Machine-learning estimates, not calculations

estimated r2SCAN+rVV10 gives a film of rhombohedral RbSmSe₂(101̄4) on cubic CaS(100) a separation work of 0.5 J m⁻². estimated r2SCAN+rVV10 gives a film of monoclinic Cu₂SiS₃(010) on tetragonal BaO₂(001) a separation work of 1.2 J m⁻². estimated r2SCAN+rVV10 predicts that a film of perovskite Ti₃AlN(100) on orthorhombic SrNbO₃(010) has a separation work of 3.8 J m⁻². estimated r2SCAN+rVV10 predicts that a film of rhombohedral NaInS₂(101̄4) on perovskite CaSnO₃(010) has a separation work of 1.5 J m⁻².